{"formula": "copper gallium sulfide CuGa₂S₄", "sg": "#121", "xc": "ML-r²SCAN", "ZPE [meV/atom]": 41}
{"formula": "TaLi₃TeSe₃", "sg": "#160", "xc": "ML-r²SCAN", "ZPE [meV/atom]": 35}
{"formula": "beryllium tin rhodium oxide BeSnRhO₄", "sg": "#74", "xc": "ML-r²SCAN", "ZPE [meV/atom]": 77}
{"formula": "calcium iron gallium selenide CaFeGaSe₄", "sg": "#63", "xc": "ML-r²SCAN+U", "ZPE [meV/atom]": 28}
{"formula": "bismuth osmium oxide BiOsO₄", "sg": "#15", "xc": "ML-r²SCAN", "ZPE [meV/atom]": 63}
{"formula": "ordered KSn₀.₅Si₀.₅O₂", "sg": "#36", "xc": "ML-r²SCAN+U", "ZPE [meV/atom]": 63}
{"formula": "calcium silver fluoride CaAg₂F₈", "sg": "#124", "xc": "ML-r²SCAN", "ZPE [meV/atom]": 50}
{"formula": "Cu2MgSiTe4", "sg": "R3", "xc": "ML-r²SCAN+rVV10", "ZPE [meV/atom]": 28}